Estimates, from a fitted model

# ML-estimated enthalpy of formation [eV/atom]
Li2Al is -0.13
CsZn13 is -0.09
Gd3Si4 is -0.77
NiSb3 is -0.17
PSe2 is -0.16
HoCd2 is -0.38
WAu3 is 0.27
Cs3Y3CuH14 is -0.42
Mn9Rb8S13 is -1.25
silver metaborate is -1.70
Al2Fe (space group Fddd) is -0.30
Pt0.6Ru0.4 is 0.01
Cs2NaHg2Se2Cl3 is -1.29
Mn3Se4 (space group No. 12) is -0.67
Cu6Cl4F2 is -0.84
CuH2 is 0.13